Surrogate-model predictions

Calculations on SrF2(110) covered by KO(110) with surrogate r2SCAN+rVV10 yield an interface separation energy of 0.51 J m-2.
Calculations on BaSiO3(001) covered by IrGe4(0001) with surrogate r2SCAN+rVV10 (remark: this method failed a lab check: work of separation) yield an interface separation energy of 0.74 J m-2.
Calculations on BaO(100) covered by KZnF3(100) with surrogate r2SCAN+rVV10 yield an interface separation energy of 1.95 J m-2.
With surrogate r2SCAN+rVV10, we obtain for P63/mmc PdTe(10-10) on Pnnm InS(101) (remark: this method failed a lab check: work of separation) an interface separation energy of 0.4 J m-2.